tetragonal Ca₂Te₃Mo₃Au₃₁ (P4/mmm, No. 123) | ML-DFT (r2SCAN) | unscreened plasma frequency: 3.3 eV